Surrogate-model predictions

## film of MoS₂(0001) [R3m] on Sr₂Ta₂O₇(010) [Cmcm]
ML-r2SCAN+rVV10 results
W_sep: 0.36 J m⁻²

## film of Hf₂S(0001) [P6₃/mmc] on CuI(100) [F4̄3m]
ML-r2SCAN+rVV10 results
remark: this method failed a lab check: work of separation
W_sep: 2.09 J m⁻²

## film of MgTa₂O₆(100) [P4₂/mnm] on SrTe(100) [Fm3̄m]
ML-r2SCAN+rVV10 results
W_sep: 0.83 J m⁻²

## film of Ru₅Si₃(010) [Pbam] on Tm(0001) [P6₃/mmc]
ML-r2SCAN+rVV10 results
W_sep: 4.25 J m⁻²

## film of KLaO₂(101̄4) [R3̄m] on C(100) [Fd3̄m]
ML-r2SCAN+rVV10 results
W_sep: 2.08 J m⁻²

## Pm-3m HoHg(100) on P4/nmm BiOI(001)
ML-r2SCAN+rVV10 results
remark: this method failed a lab check: work of separation
W_sep: 1.47 J m⁻²

## film of MoO₂(100) [P4₂/mnm] on InNbO₄(110) [P2/c]
ML-r2SCAN+rVV10 results
remark: this method failed a lab check: work of separation
W_sep: 1.18 J m⁻²

## film of LaMg₃(111) [Fm3̄m] on SrSn(010) [Cmcm]
ML-r2SCAN+rVV10 results
W_sep: 1.02 J m⁻²

## film of Nb₄N₅(100) [I4/m] on Sr₄P₂O(101) [I4/mmm]
ML-r2SCAN+rVV10 results
remark: this method failed a lab check: work of separation
W_sep: 1.42 J m⁻²

## interface between Sc(0001) and rock salt-structured LiCl(110)
ML-r2SCAN+rVV10 results
remark: this method failed a lab check: a work of adhesion's change between two substrates
W_sep: 0.89 J m⁻²

## film of Tm(101̄0) [P6₃/mmc] on VTc(100) [Pm3̄m]
ML-r2SCAN+rVV10 results
W_sep: 3.91 J m⁻²

## film of SrGa₄(103) [I4/mmm] on PrHg(100) [Pm3̄m]
ML-r2SCAN+rVV10 results
W_sep: 1.97 J m⁻²

## film of Gd₂BiO₂(001) [I4/mmm] on CoSn(0001) [P6/mmm]
ML-r2SCAN+rVV10 results
W_sep: 3.01 J m⁻²

## film of Hf₅Si₃(0001) [P6₃/mcm] on Ho(0001) [P6₃/mmc]
ML-r2SCAN+rVV10 results
W_sep: 3.13 J m⁻²

## film of Ti₂AlC(0001) [P6₃/mmc] on TbMg(100) [Pm3̄m]
ML-r2SCAN+rVV10 results
W_sep: 2.93 J m⁻²

## interface between Tl(0001) and orthorhombic perovskite-structured LaInO₃(001)
ML-r2SCAN+rVV10 results
remark: this method failed a lab check: a work of adhesion's change between two substrates
W_sep: 0.7 J m⁻²

## film of BaBiO₃(101̄) [C2/m] on RuP₂(010) [Pnnm]
ML-r2SCAN+rVV10 results
W_sep: 1.97 J m⁻²

## R-3c CaCO3(0001) on R-3c Ga2O3(0001)
ML-r2SCAN+rVV10 results
W_sep: 1.18 J m⁻²

## film of TaS₃(102̄) [P2₁/m] on InSb(100) [F4̄3m]
ML-r2SCAN+rVV10 results
remark: this method failed a lab check: work of separation
W_sep: 0.39 J m⁻²

## Pm-3m BaSnO3(110) on Fm-3m GeTe(110)
ML-r2SCAN+rVV10 results
W_sep: 1.34 J m⁻²

## K(110) on Hf-ended SrHfO3(010) (orthorhombic perovskite structure)
ML-r2SCAN+rVV10 results
remark: this method failed a lab check: a work of adhesion's change between two substrates
W_sep: 0.7 J m⁻²

## film of Al(111) [Fm3̄m] on VTc(111) [Pm3̄m]
ML-r2SCAN+rVV10 results
W_sep: 4.71 J m⁻²

## film of V₃Ge(110) [Pm3̄n] on Co₂MnGe(100) [Fm3̄m]
ML-r2SCAN+rVV10 results
W_sep: 5.52 J m⁻²

## film of TiGa₃(001) [I4/mmm] on PdCoO₂(011̄2) [R3̄m]
ML-r2SCAN+rVV10 results
W_sep: 2.89 J m⁻²

## film of Pd₃Te₂(010) [Cmcm] on KLaS₂(101̄4) [R3̄m]
ML-r2SCAN+rVV10 results
remark: this method failed a lab check: work of separation
W_sep: 0.92 J m⁻²

## film of MnTiO₃(101̄4) [R3̄] on HfO₂(100) [Pca2₁]
ML-r2SCAN+rVV10 results
W_sep: 1.85 J m⁻²

## film of Ag(100) [Fm3̄m] on Co(101̄0) [P6₃/mmc]
ML-r2SCAN+rVV10 results
W_sep: 2.51 J m⁻²

## film of LaZn(100) [Pm3̄m] on RuAl(100) [Pm3̄m]
ML-r2SCAN+rVV10 results
W_sep: 4.45 J m⁻²

## R-3 ZnPdF6(01-12) on R-3c InBO3(10-11)
ML-r2SCAN+rVV10 results
W_sep: 0.87 J m⁻²

## film of NbPd₃(001) [I4/mmm] on CaSnO₃(010) [Pnma]
ML-r2SCAN+rVV10 results
remark: this method failed a lab check: work of separation
W_sep: 3.82 J m⁻²

## film of Ag(110) [Fm3̄m] on K₂SnCl₆(110) [Fm3̄m]
ML-r2SCAN+rVV10 results
remark: this method failed a lab check: work of separation
W_sep: 0.78 J m⁻²

## film of InGaO₃(112̄0) [P6₃/mmc] on Cu₃TaTe₄(100) [P4̄3m]
ML-r2SCAN+rVV10 results
W_sep: 0.81 J m⁻²